Estimates for ideal, clean interfaces

crystal & method & remark & work of separation [J/m2] \\
\hline
C2/m HgCdO2(11-1) deposited on P21/c HfO2(10-1) & ML-estimated r2SCAN+rVV10 & - & 1.4 \\
La(001) on a scheelite-structured PbWO4(001) substrate & ML-estimated r2SCAN+rVV10 & this method failed a lab check: a work of adhesion's change between two substrates & 1.63 \\
Pb(001) on YAlO3(100) (orthorhombic perovskite structure) & ML-estimated r2SCAN+rVV10 & this method failed a lab check: a work of adhesion's change between two substrates & 0.56 \\
F-43m AlSb(100) deposited on I-42m Cu2CdSiTe4(001) & ML-estimated r2SCAN+rVV10 & - & 1.52 \\
Fd-3m MgAl2O4(111) deposited on Pnma LaBO3(011) & ML-estimated r2SCAN+rVV10 & - & 2.8 \\
Cmcm TaB(010) deposited on Fm-3m ScAs(100) & ML-estimated r2SCAN+rVV10 & - & 2.88 \\
I41/amd YSi2(001) deposited on C2/m Pt3Si(11-1) & ML-estimated r2SCAN+rVV10 & - & 3.65 \\
Pnma Ca2Si(001) on I41/a ZrGeO4(001) & ML-estimated r2SCAN+rVV10 & - & 1.35 \\
P42/n Nb3Si(100) deposited on I4/mcm CuAl2(101) & ML-estimated r2SCAN+rVV10 & - & 3.44 \\
P63/mmc Ta4AlC3(0001) deposited on P63/mmc K3Bi(10-10) & ML-estimated r2SCAN+rVV10 & this method failed a lab check: work of separation & 1.07 \\
P6/mmm AlB2(10-11) deposited on Fm-3m Ca(100) & ML-estimated r2SCAN+rVV10 & - & 1.94 \\
R-3m KNdS2(0001) deposited on R-3m Sr2NI(0001) & ML-estimated r2SCAN+rVV10 & - & 0.31 \\
F-43m ZnTe(111)B on I-42d CuPN2(100) & ML-estimated r2SCAN+rVV10 & - & 1.37 \\
I4/mcm Nb5Si3(101) deposited on Pbam Ca2SnO4(010) & ML-estimated r2SCAN+rVV10 & this method failed a lab check: work of separation & 3.1 \\
Fm-3m Ag(100) deposited on Pm-3m LaMg(110) & ML-estimated r2SCAN+rVV10 & - & 2.03 \\
Fm-3m Ni(100) on Pm-3m SrMg(100) & ML-estimated r2SCAN+rVV10 & - & 2.82 \\
C2/c Pd5B2(100) deposited on P63/mmc Zr(10-10) & ML-estimated r2SCAN+rVV10 & - & 4.6 \\
P63/mmc Ti(0001) on Im-3m Li(100) & ML-estimated r2SCAN+rVV10 & - & 1.77 \\
Y(0001) on HfGeO4(112) (scheelite structure) & ML-estimated r2SCAN+rVV10 & this method failed a lab check: a work of adhesion's change between two substrates & 3.31 \\
Mo(110) on YB6(111) (calcium hexaboride structure) & ML-estimated r2SCAN+rVV10 & this method has passed no lab check, and failed one on pairs that react & 3.63 \\
Cmcm SrSn(010) on P63/mmc MgMoN2(0001) & ML-estimated r2SCAN+rVV10 & this method failed a lab check: work of separation & 1.73 \\
P63/mmc Ta4AlC3(0001) on P63/mmc Na3Sb(0001) & ML-estimated r2SCAN+rVV10 & this method failed a lab check: work of separation & 1.33 \\
Fm-3m Ir(110) deposited on I41/a CaZnF4(101) & ML-estimated r2SCAN+rVV10 & this method failed a lab check: work of separation & 1.17 \\
C2/m Ni3Sn4(001) on Pm-3m CsPbCl3(100) & ML-estimated r2SCAN+rVV10 & this method failed a lab check: work of separation & 0.56 \\
Im-3m W(111) deposited on Fd-3m ZrW2(111) & ML-estimated r2SCAN+rVV10 & - & 5.69 \\
Pnnm InS(100) deposited on Fm-3m ThO2(110) & ML-estimated r2SCAN+rVV10 & - & 0.57 \\
Fd-3m PrPt2(100) on R-3 La4Ti3O12(10-14) & ML-estimated r2SCAN+rVV10 & this method failed a lab check: work of separation & 2.29 \\
Fd-3m LaPt2(111) deposited on Pmc21 AlInN2(010) [wurtzite (10-10)] & ML-estimated r2SCAN+rVV10 & this method failed a lab check: work of separation & 2.93 \\
Fm-3m Al(100) on Cmcm NiB(010) & ML-estimated r2SCAN+rVV10 & - & 2.59 \\
P-3m1 SiTe2(10-10) deposited on Imm2 Cu2SnTe3(101) & ML-estimated r2SCAN+rVV10 & - & 0.55 \\
P63/mmc Pt2B(10-10) on Fm-3m LiI(110) & ML-estimated r2SCAN+rVV10 & this method failed a lab check: work of separation & 0.64 \\
Pm-3m SrTl(111) deposited on Fm-3m Ir(111) & ML-estimated r2SCAN+rVV10 & - & 2.9 \\